Crystal; Space group; Method; Remark; Predicted Eg [eV]
Pu2(CN2)3; C2/m; ML-HSE06; -; 2.33
Dy12CoTa3O28; C2; ML-PBE0; 4f levels left out; 2.92
MgLu2O4; P2/m, no. 10; ML-HSE06; -; 4.92
Ba2Ni3O8; F222, no. 22; ML-HSE06; -; 2.40
Bi2ZnZrO6; Cmc21, no. 36; ML-GW (G0W0 from r2SCAN); -; 3.91
Rb4SiSe2S2; P21212, no. 18; ML-HSE06; -; 3.40
PbGe7O16; Immm; ML-G0W0 with spin-orbit coupling; -; 3.21
W2O3(PO4)2; R32, no. 155; ML-HSE06; -; 3.80
Sr2PdHfO6; I-4c2, no. 120; ML-HSE06; -; 2.70
Bi2SbO2S2F; I4mm; ML-G0W0 with spin-orbit coupling; -; 0.93
GeTaO4; P-6, no. 174; ML-G0W0 with spin-orbit coupling; -; 4.79
Ba2TaO5; P-1, no. 2; ML-HSE06; -; 4.62
Na2TeIrSe2S; Amm2; ML-HSE06; -; 0.00
RbBH4; P42/nmc, no. 137; ML-HSE06; -; 7.47
Sr2InTaO6; Fm-3m, no. 225; ML-HSE06; -; 5.81
C8H8K2O8Zn; C2/c; ML-HSE06; -; 6.16